At the ML-r²SCAN+rVV10 level, triclinic Cd3Mg8PbS12 [P1] (remark: without LO-TO splitting) shows an ω_max(Γ) of 364 1/cm. At the ML-DFT (r2SCAN) level, monoclinic Cu3ZnAl12Sc6La2 [P21/m] shows a predicted band gap Eg of 0.00 eV. According to ML-hybrid DFT (HSE06), the (11-20) rhombohedral Sc2Zn2O5 surface [R3m] (from the bulk band edges) has an ionization energy of 6.08 eV. According to ML-r²SCAN+U, monoclinic NaCo2(MoO4)2(OH)·H2O [Cm] has an electron effective mass m* of 6.9 m_e. According to ML-DFT (r2SCAN), Hf in Cu at 750 K has a ΔG_seg (bulk → GB) of -0.83 eV. According to ML-r²SCAN+rVV10, orthorhombic NaScSe2 [Pmn21] has a bulk elastic modulus of 50.1 GPa. According to ML-hybrid DFT (HSE06), glassy Ga–As–Sb–S (8 at.% Ga, 22 at.% As, 11 at.% Sb and 59 at.% S) (remark: a learned potential made the glass) has a predicted electronic gap not counting tail states of 2.37 eV. At the ML-r²SCAN+rVV10 with HSE06 band edges level, Ga on Ge's site in GeSiS3 [P21/c] (remark: further charges may be stable) shows a charge-state transition level (+/0) referenced to the VBM of 1.17 eV. According to ML-HSE06 on a learned potential's paths, Mg migration by the vacancy mechanism in Mg3BeCd4TeS7 [P1] (charge: 2, path: the easiest) has a diffusion barrier of 1.01 eV. At the ML-DFT (r2SCAN) level, a dilute Si solute in Mo [Im-3m] shows a heat of solution ΔH_sol from the pure element of -0.54 eV. According to ML-DFT (r2SCAN), glassy Cu–Si–O (41 at.% Cu, 53 at.% Si and 6 at.% O, 2.881 g/cc) (remark: a learned potential made the glass) has a static k value of 19.1. According to ML-DFT (r2SCAN), monoclinic ZrMgKF7 [P21/c] has an electron effective mass m* of 26.2 m_e. At the ML-DFT (r2SCAN) level, monoclinic Ni6Be2Ca3B4 [C2/c] shows a r2SCAN plasma frequency of 2.73 eV. At the ML-r²SCAN and r²SCAN+rVV10 level, orthorhombic MnLi2SiS4 [Pna21] shows a low-frequency dielectric constant of 6.8. At the ML-DFT (r2SCAN) level, the (110) tetragonal Ti2Zn3O7 surface [I4/mmm] shows a γ_surf of 0.87 J/m2. According to ML-hybrid DFT (HSE06), the (112) tetragonal AgCs4I3 surface [P4/mmm] (from the bulk band edges) has an ionization energy of 3.46 eV.